Surrogate-model predictions

estimated hybrid DFT (HSE06) run on 4H-carborundum, Lu–B defect pair (Lu_Si–B_C) finished: binding energy Eb for B_C[+] + Lu_Si[+] + h⁺ -> (B_C–Lu_Si)[3+] (isolated defects minus complex) = 1.87 eV
ML-estimated hybrid DFT (HSE06) run on zinc blende indium monophosphide (space group F-43m), O–Be defect pair (O_P–Be_In) finished: binding energy Eb for Be_In[-] + O_P[+] -> (Be_In–O_P)[0] (isolated defects minus complex) = 0.7 eV
ML-hybrid DFT (HSE06) run on β-trisilicon tetranitride (space group P6_3/m), Te–C defect pair (Te_N–C_Si) finished: binding energy Eb for C_Si[2-] + Te_N[+] -> (C_Si–Te_N)[-] (isolated defects minus complex) = 3.92 eV
ML-predicted hybrid DFT (HSE06) run on diamond (carbon), Co–Mg defect pair (Co_i–Mg_C) finished: binding energy Eb for EF at midgap (isolated defects minus complex) = 3.45 eV
ML-hybrid DFT (HSE06) run on alpha-quartz GeO2 (space group P3121), S on O's site next to interstitial Na finished: binding energy Eb for neutral defects (isolated defects minus complex) = 0.3 eV
ML-hybrid DFT (HSE06) run on elemental silicon-I, Cl–Zn defect pair (Cl_i–Zn_Si) (remark: shallow levels aren't counted) finished: (+/0) level relative to the valence band maximum = 0.2 eV
ML-hybrid DFT (HSE06) run on corundum (aluminum(III) oxide), Sn–Na defect pair (Sn_Al–Na_Al) finished: binding energy Eb for Na_Al[2-] + Sn_Al[-] -> (Na_Al–Sn_Al)[3-] (isolated defects minus complex) = -0.49 eV
ML-hybrid DFT (HSE06) run on wurtzite GaN (space group P63mc), Nb on Ga's site next to Sn on Ga's site finished: binding energy Eb for neutral defects (isolated defects minus complex) = 0.11 eV
estimated hybrid DFT (HSE06) run on low quartz (silicon(IV) oxide), Na–vacancy defect pair (Na_i–Vac_O) (remark: shallow levels aren't counted) finished: (3+/+) level's depth below the conduction band minimum = 6.13 eV
ML-estimated hybrid DFT (HSE06) run on monoclinic hafnium(IV) oxide, Y–In defect pair (Y_Hf–In_Hf) finished: binding energy Eb for In_Hf[+] + Y_Hf[0] -> (In_Hf–Y_Hf)[+] (isolated defects minus complex) = 0.99 eV
surrogate DFT (r2SCAN) run on CdTe (space group F-43m), Cu migration by the vacancy mechanism, zinc-blende, on Cd's site, paired with a vacancy of Cd, charge -2 finished: migration barrier = 1.21 eV
estimated DFT (r2SCAN) run on zinc blende gallium monoarsenide, diffusion of interstitial Co, neutral charge state finished: migration barrier = 0.32 eV
ML-hybrid DFT (HSE06) run on cubic yttrium sesquioxide (space group Ia-3), Ni–Al defect pair (Ni_Y–Al_Y) (remark: shallow levels aren't counted) finished: (2-/3-) level's depth below the conduction band minimum = 0.59 eV
ML-predicted DFT (r2SCAN) run on rutile tin(IV) oxide, diffusion of interstitial Pd, 3+ charge state finished: migration barrier = 0.85 eV
surrogate hybrid DFT (HSE06) run on zinc blende aluminium arsenide, F–O defect pair (F_i–O_As) finished: binding energy Eb for EF at midgap (isolated defects minus complex) = 1.57 eV
surrogate hybrid DFT (HSE06) run on hafnium zirconate (space group Pc), Sb–Ge defect pair (Sb_Zr–Ge_Zr), an ordered alloy finished: binding energy Eb for neutral defects (isolated defects minus complex) = 0.21 eV